Estimates, from a fitted model

Table. ML-estimated band gap [eV].
RbZnPSe<sub>4</sub>, 2.54
Mg3Sb6O11 (P-3m1), 3.15
CsSc(TeO<sub>3</sub>)<sub>2</sub>, 3.95
FeTi2O4 (Fd-3m), 1.06
RbAlSe<sub>2</sub>, 3.53
Cs₅Er₂PdI₁₅, 1.58
Ba<sub>0.4</sub>Sr<sub>1.6</sub>ZnWO<sub>6</sub>, 3.63
copper strontium tin selenide (Ama2), 1.58
Tl2Nb4Se4O19, 3.29
RbVNiO4 (Imma), 2.10
Ba<sub>3</sub>Sn<sub>0.74</sub>In<sub>2.26</sub>Se<sub>8</sub> (Pnma), 1.95
Tl<sub>6</sub>Co(TeO<sub>5</sub>)<sub>2</sub>, 2.22
Na<sub>2</sub>PdF<sub>6</sub>, 2.64
Ag<sub>3</sub>HS<sub>2</sub>, 1.84
HgIn4As4S0.6Se0.4, 0.36
Pb₀.₀₅Ba₀.₉₅GdCuSe₃, 1.91
Li<sub>3</sub>LaP<sub>2</sub>S<sub>8</sub> (P2<sub>1</sub>/c), 3.35
Na<sub>0.25</sub>Ag<sub>0.75</sub>Br, 2.80
Sr(SbS<sub>2</sub>)<sub>2</sub>, 1.78
BiNaOS, 1.46
Lu<sub>0.22</sub>Er<sub>0.78</sub>VO<sub>4</sub>, 3.68
KGeAl3O7, 6.02
CsHg<sub>4</sub>In<sub>5</sub>Te<sub>12</sub>, 1.09
Sn<sub>0.06</sub>Ti<sub>0.94</sub>O<sub>2</sub>, 3.22
Si0.2Ti0.8BrO, 1.79
Zn1.002Te0.9506O0.0194Sb0.028, 1.91
Ba<sub>2</sub>MnGe<sub>2</sub>S<sub>6</sub>O (P-42<sub>1</sub>m), 3.17
Y5Fe6S7O4, 1.23
LiMg<sub>0.94</sub>Sr<sub>0.06</sub>VO<sub>4</sub> (Cmcm), 3.41
Be<sub>0.18</sub>Cd<sub>0.82</sub>Se, 2.10
KBiP₂Se₀.₆S₅.₄, 2.17
S2BrNO3, 3.17